# Learned estimates of DFT results for materials that may not exist (not first-principles results)

With ML-r2SCAN with HSE06 band edges, we obtain for TaPd3 on top of AlAs (001) (remark: this method failed a lab check) an electron barrier of 0.91 eV.
With ML-r2SCAN with HSE06 band edges, we obtain for ScAu on top of Ge (111) (remark: this method failed a lab check) an electron barrier of 0.30 eV.
With ML-r2SCAN with HSE06 band edges, we obtain for Ni4B3 on ZnO(10-10) (remark: this method failed a lab check) an electron barrier of -0.08 eV.
Calculations on NiSi on top of β-Ga2O3 (001) with ML-r2SCAN with HSE06 band edges (remark: this method failed a lab check) yield an electron barrier of 0.43 eV.
Calculations on Ca2N on GaN(10-10) with ML-r2SCAN with HSE06 band edges (remark: this method failed a lab check) yield an electron barrier of 1.13 eV.
With ML-r2SCAN with HSE06 band edges, we obtain for ZrAl3 on top of AlN (0001) (remark: this method failed a lab check) an electron barrier of 2.57 eV.
Calculations on WB2 on top of Si (111), with interfacial Pt with ML-r2SCAN with HSE06 band edges (remark: this method failed a lab check) yield an electron barrier of 0.68 eV.
Calculations on Rh2Sb on top of GaAs (110) with ML-r2SCAN with HSE06 band edges (remark: this method failed a lab check) yield an electron barrier of 0.68 eV.